Estimated by a model fitted to DFT

Formula, Theory, Remark, W_sep [J/m^2]
film of AlTi4N3(0001) [P6_3/mmc] on HoRh(111) [Pm-3m], estimated r2SCAN+rVV10, -, 3.95
Cu(001) on CaSnO3(001) (orthorhombic perovskite structure), estimated r2SCAN+rVV10, this method failed a lab check: a work of adhesion's change between two substrates, 1.52